Surrogate-model predictions (not simulated directly)

## CuRuBr6 (P-1)
ML-r2SCAN results
modulus of rigidity (G): 8 GPa

## AlAc2O3N (I4mm), T/K = 300
ML-r2SCAN results
isotopically pure κph: 8 W/(m K)

## Pd6Ir4Cu9La4 (P3m1)
ML-r2SCAN results
E_form: -0.4 eV per atom

## Zr3CrSe8 (R-3m)
ML-HSE06 results
estimated bandgap: 0.0 eV

## Sm2CdC2 (P4/mbm)
ML-r2SCAN results
modulus of rigidity (G): 54 GPa

## Rh8Si(100) surface (I4/mmm)
ML-PBEsol results
γ_surf: 2.6 J m-2

## germanium-arsenic-antimony-sulfur glass (9 at.% Ge, 15 at.% As, 59 at.% Sb and 17 at.% S)
ML-r2SCAN+rVV10 results
remark: a learned potential made the glass
energy of formation from the elements: 0.0 eV per atom

## LuGa/amorphous ZrO2 gate stack, with 4.5 O/nm² at the interface
ML-r2SCAN results
remark: a learned potential made the glass
unrelaxed W_sep: 4.3 J m-2

## FeK4Te3(11-22) surface (P-6m2)
ML-r2SCAN results
γ_surf: 0.2 J m-2

## La4SbO4I (Cmmm)
ML-DD-r2SCANH with spin-orbit coupling results
estimated bandgap: 2.0 eV

## Au31Mn9 (P4/m)
ML-r2SCAN results
estimated bandgap: 0.0 eV

## Cd3Hf2SrO8 (I4/mmm)
ML-HSE06 results
E_form: -2.4 eV per atom

## ReTb2C2(201) surface (Pnma)
ML-r2SCAN results
γ_surf: 1.7 J m-2

## Bi (R-3m), dilute Sn solute
ML-r2SCAN+rVV10 results
E_sol relative to the pure solute element: 0.2 eV

## Ti2AlN(0001) [P6_3/mmc] on SiB3(110) [Imma]
ML-r2SCAN+rVV10 with HSE06 band edges results
remark: this method failed a lab check
φBn: 0.7 eV

## AgIn2Ca3NaBr10 (R3), Br vacancy (V(Br))
ML-DD-RSH-CAM results
remark: further charges may be stable
donor level (+/0) above Ev: 3.2 eV